ML-r2SCAN+rVV10 with HSE06 band edges predicts that fcc Au(100) on top of orthorhombic Ca3GeO(121) (remark: this method failed a lab check) has an electron barrier of 0.86 eV. ML-r2SCAN+rVV10 with HSE06 band edges predicts that TaN(10-10) [P-6m2] on top of ZnCdTe2(001) [P-4m2] [zincblende (100)] (remark: this method failed a lab check) has an electron barrier of 1.66 eV.